{"formula": "ZnVO3F", "sg": "P21/m", "xc": "ML-DFT-r2SCAN", "clamped-ion dielectric permittivity ε(∞)": 4.61}